# Predictions of a model fitted to DFT for materials that may not exist (not simulated directly)

[ML-r²SCAN, quasi-harmonic to first order] Sr4Mn3O10 in Cmce: r²SCAN orientation-averaged coefficient of linear thermal expansion at 300 K = 11.2 ×10⁻⁶ K⁻¹
[ML-DFT (r2SCAN)] orthorhombic GaFe2BO6 in No. 62, (1 2 1) facet: surface energy σ = 1.17 J/m2
[ML-r²SCAN+rVV10] monoclinic Tl3I2Cl in No. 15: hole mass = 0.55 m₀
[ML-DFT (r2SCAN)] triclinic AgBr2Cl5 in No. 1: Tr(κL)/3 of the isotopically pure material at 300 K (BTE, r2SCAN functional) = 0.41 W/m·K
[ML-DFT (r2SCAN)] Li4Al3Ge3Nb5O25 in P1: incompressibility = 149 GPa
[ML-r²SCAN+rVV10 with HSE06 band edges] AgMg(110)/YF3(010) interface: electron barrier height = 2.83 eV
[ML-DFT (r2SCAN)] interface between Sb3Ni and amorphous Al2O3 (remark: a learned potential made the glass; this method failed a lab check): effective work function = 4.70 eV
[ML-DFT (r2SCAN)] tetragonal Zr8Al in No. 139: incompressibility = 93 GPa
[ML-r²SCAN+rVV10 with HSE06 band edges] Sb(0001)/KBr(001) interface: electron barrier height = 3.12 eV
[ML-r²SCAN+rVV10] orthorhombic ordered BeSe0.75S0.25 in No. 31: estimated VBM–CBM gap = 3.63 eV
[ML-DFT (r2SCAN)] rhombohedral CaGaC3 in No. 155: estimated VBM–CBM gap = 0.00 eV
[ML-r²SCAN+rVV10 with HSE06 band edges] monolayer GeSe on VSe2 (remark: this method failed a lab check): electron barrier height = 1.68 eV
[ML-DFT (r2SCAN)] Ca3Au deposited on GaN(10-10): interfacial energy = 0.25 J/m2
[ML-r²SCAN+rVV10] Ce2P4O11F6 in P21/m: E_form = -2.95 eV atom⁻¹
[ML-r²SCAN+rVV10] Os(0001)/zinc blende-type SiC(110) interface (remark: this method failed a lab check): separation work = 4.00 J/m2
[ML-r²SCAN+rVV10] rhombohedral CuZn3S4 in No. 160: mean linear CTE at 300 K = 7.2 ×10⁻⁶ K⁻¹